Surrogate-model predictions

- tetragonal Zr3Te(110)/cubic InP(100) stack: ML-estimated r²SCAN+rVV10 (remark: this method failed a lab check: work of separation) work of separation 3.74 J/m^2
- cubic Sc3InN(110)/SiC(110) [F-43m] stack: ML-estimated r²SCAN+rVV10 (remark: this method failed a lab check: work of separation) work of separation 3 J/m^2